Rough figures, taken from calculations and perturbed at random

approximate HSE06 predicts that the first-neighbour pair formed by Ti at a site normally held by Zr and a single Zr vacancy in baddeleyite (ZrO2) (remark: the host may rearrange around Ti_Zr–v_Zr(0); the host may rearrange around Ti_Zr–v_Zr(-2); Ti_Zr–v_Zr can rearrange into a lower defect) has a transition level above valence band (0/-2) of 1.89 eV. approximate HSE06 gives Al on Hf's site next to Nb on Hf's site in monoclinic HfO2 a +1/0 thermodynamic level (from VBM) of 0.34 eV. approximate HSE06 gives a complex of an As_Si substitution and a vacant Si site in diamond cubic Si (Fd-3m) a transition level for 0/-1 relative to the VBM of 0.76 eV. approximate HSE06 predicts that a F atom occupying an O site paired with a missing Al atom in alpha-Al2O3 (R-3c) (remark: the host may rearrange around F_O–v_Al(+2); the host may rearrange around F_O–v_Al(+1)) has a position of the +2/+1 level above the VBM of 0.66 eV.